Properties predicted by machine learning for known or invented materials

Q: What does ML-DFT (r2SCAN) give for Zr2PtP (space group P21/m)?
A: The plasma frequency ωp is 3.32 eV.

Task: estimate the ML-r2SCAN with HSE06 band edges result for 6H-SiC(000-1) with an AuIn2 overlayer (remark: this method failed a lab check).
Answer: n-type Schottky barrier 2.13 eV

Task: estimate the ML-r2SCAN+rVV10 result for R-3m Ba2NF(10-14) on Fm-3m MgSe(100) (remark: this method failed a lab check).
Answer: interface separation energy 0.92 J m⁻²

Task: estimate the ML-r2SCAN with HSE06 band edges result for ScRe2 on SiGe(001) (remark: this method failed a lab check).
Answer: n-type Schottky barrier 0.43 eV

Q: What does ML-r2SCAN+rVV10 give for SrCaNp2S4 (space group P2/m)?
A: The estimated band gap is 0.00 eV.

Q: What does ML-r2SCAN+rVV10 give for silver tetrachlorogallate (space group P-42c)?
A: The hole effective mass mp* is 5.2 mₑ.

Q: What does ML-GW (G₀W₀@r2SCAN) give for Cs2K2Na3As5P2 (space group P4/nmm)?
A: The estimated band gap is 1.95 eV.

Q: What does ML-DFT (r2SCAN) give for the (10-10) surface of PdTeSb2 (space group P-3m1)?
A: The workfunction is 4.60 eV.